Machine-learning estimates, not calculations

{"formula": "P4/mbm V3B2(110) on P4/nmm BaHCl(101)", "xc": "surrogate r2SCAN+rVV10", "remark": "this method failed a lab check: work of separation", "interface separation energy [J/m2]": 1.45}
{"formula": "P-3m1 Sm2O2Se(01-11) on R-3m RbLuSe2(10-11)", "xc": "surrogate r2SCAN+rVV10", "interface separation energy [J/m2]": 0.56}